About these data: all values are estimated by a machine-learned model of the named method and are neither calculated nor measured. Some random noise has been added.

Checked the estimated HSE06 hybrid DFT binding energy (positive if they attract) (between neutral defects) for Bi on Ge's site next to Mn on Ge's site in diamond-cubic Ge (Fd-3m) and got about 1.6 eV.
In estimated HSE06 hybrid DFT, the binding energy (neutral pair from neutral constituents, positive = bound) associated with the tungsten–gold complex (W(i)–Au(Ge)) in Ge is 1.4 eV.
The table lists the estimated HSE06 hybrid DFT pair binding energy (neutral defects, positive if bound) for In on Ge's site next to interstitial N in zinc-blende SiGe (F-43m, an ordered alloy) as 1.2 eV.
Density functional theory with estimated HSE06 hybrid DFT puts the overall binding energy for a vacancy with four S on neighbouring lattice sites in Si (remark: all defects neutral) at 11.1 eV.
In the estimated HSE06 hybrid DFT description of Ta at an interstitial site trapped by the CV complex in diamond cubic Si (Fd-3m, cubic), the incremental binding energy (separate cluster and interstitial minus the combined complex, all neutral) is 4.7 eV.
In the case of C(Si)–Ru(i) in elemental silicon (Si), the binding energy Eb for neutral defects (energy released on pairing) from estimated HSE06 hybrid DFT is about 0.4 eV.
